Values estimated by a neural network for known or invented materials

## trigonal BiPdTeO$_{6}$ (P$\bar{3}$1c)
ML-r2SCAN results
electron effective mass m*: 1.55 mₑ

## rhombohedral Sr$_{3}$MoO$_{6}$ (R$\bar{3}$)
ML-r2SCAN+rVV10 results
electron effective mass m*: 2.06 mₑ

## monoclinic SnCrCl$_{6}$ (C2)
ML-r2SCAN+U+rVV10 results
electron effective mass m*: 2.9 mₑ

## Sm2(C4F4)3·4H2O (P21/c)
ML-r2SCAN+rVV10 results
electron effective mass m*: 5.0 mₑ

## cubic Sm$_{2}$MgS$_{4}$ (Fd$\bar{3}$m)
ML-r2SCAN results
electron effective mass m*: 0.45 mₑ

## monoclinic Gd$_{5}$O$_{4}$(SeO$_{3}$)$_{2}$Cl$_{3}$ (C2/m)
ML-r2SCAN results
electron effective mass m*: 5.9 mₑ

## monoclinic Sr$_{2}$MnBr$_{6}$ (P2$_{1}$/c)
ML-r2SCAN+U results
electron effective mass m*: 4.4 mₑ

## hexagonal BaRaOS (P6$_{3}$mc)
ML-r2SCAN results
electron effective mass m*: 0.49 mₑ